# Approximate values from a learned model for possibly hypothetical materials (not simulated directly)

We ran ML-DFT (r2SCAN) on Na2ZnSnO4 (210) in Pc and found that its ionization potential (IP) is 5.4 eV.
When Sc8Fe2Au in C2/m is calculated with ML-DFT (r2SCAN) (remark: without LO-TO splitting), the top zone-centre optical mode is 271 cm⁻¹.
We ran ML-DFT (r2SCAN) on Ba2Pt4ZnGa3 in P-4m2 and found that its heat of formation is -0.8 eV/atom.
When the Mo3Ge/c-BN(001) contact is calculated with ML-r²SCAN with HSE06 band edges (remark: this method failed a lab check), the barrier height Φ_Bn is 3.4 eV.
We ran ML-DFT (r2SCAN) on tungsten diboride in R-3m and found that its orientation-averaged linear expansion coefficient α(300 K) is 5 ppm/K.
When La3SbO7 in Cmcm is calculated with ML-hybrid DFT (HSE06), the electronic part of the relative permittivity (ε_el) is 4.0.
When (Hf0.75Ti0.25)O2 glass is calculated with ML-DFT (r2SCAN) (remark: a learned potential made the glass), the static relative permittivity is 21.
We ran ML-r²SCAN+rVV10 on Te-Ga-Se glass (21 at.% Ga and 17 at.% Se, balance Te) (remark: a learned potential made the glass) and found that its modulus of elasticity is 22 GPa.
When a neutral missing P atom in Cs3P7 in Cm (P-rich regime) is calculated with ML-DFT (r2SCAN), the E_f is 1.0 eV.
When LaLuO2 (0001) in R-3m is calculated with ML-r²SCAN+rVV10, the surface energy per unit area is 1.4 J/m^2.
We ran ML-r²SCAN+rVV10, quasi-harmonic to first order on Te3Se2S3Cl6 in Cm and found that its r2SCAN-calculated average linear thermal expansivity at room temperature is 28 ppm/K.
We ran an ML model of a dielectric-dependent hybrid + SOC on the NaTaO3–CaSnO3 heterointerface (substrate: SrTiO3(001)) (remark: this method failed a lab check) and found that its valence band offset E_v(first layer) − E_v(second layer) is 0.4 eV.
We ran ML-r²SCAN with hybrid band edges on amorphous Zn0.6Ho0.4O1.2 on 4H-SiC (remark: a learned potential made the glass; this method failed a lab check; 4f levels left out) and found that its conduction band offset (CBO, the insulator relative to the semiconductor) is -1.1 eV.
When the MoN/CdZnTe2(001) contact is calculated with ML-DFT (r2SCAN), the interface energy per unit area is -2.2 J/m^2.
When Ge-Sb-Se-S glass (32 at.% Sb, 21 at.% Se and 11 at.% S, balance Ge) is calculated with ML-r²SCAN+rVV10 (remark: a learned potential made the glass), the modulus of elasticity is 35 GPa.
When calcium nitride bromide (0001) in R-3m is calculated with ML-DFT (r2SCAN), the surface energy per unit area is 0.5 J/m^2.
We ran ML-r²SCAN with HSE06 band edges on C at the As position in ordered CdSiAs0.5P1.5 in C2 (under the most favorable growth conditions for the defect) (remark: further charges may be stable) and found that its ΔH_f (E_F = E_VBM + E_g/2) is 2.1 eV.
We ran ML-DFT (r2SCAN) on S in Rh at 600 K and found that its free energy of grain boundary segregation is -1.6 eV.
We ran ML-r²SCAN+rVV10 on tetragonal Sn(100) on monoclinic ZnSiO3(100) (remark: this method failed a lab check) and found that its ideal work of separation is 1.0 J/m^2.
We ran ML-DFT (r2SCAN) on NaZn2AlS4 in Pmn21 and found that its ε_∞ (r2SCAN) is 4.5.
When TbMoO4Br in P-1 is calculated with ML-DFT (r2SCAN), the average electron effective mass is 1.8 m₀.
When a neutral missing Ba atom in Ba4AgH8Rh in P1 (Ba-rich regime) is calculated with ML-r²SCAN+rVV10, the E_f is 3.0 eV.
We ran ML-r²SCAN+rVV10 on Al(OH)2Ba·2H2O in C2/c and found that its incompressibility is 37 GPa.
We ran ML-hybrid DFT (HSE06) on ordered HgSn0.5Si0.5Sb2 in I-4 and found that its electronic part of the relative permittivity (ε_el) is 19.